At the ML-r²SCAN level, LaTi2Rh3 (space group P6/mmm) shows a width of the energy range where the principal components of Re ε differ in sign of 0.00 eV.
At the ML-r²SCAN level, Sc2Pd8Sb (space group P4, #75) shows a width of the energy range where the principal components of Re ε differ in sign of 0.00 eV.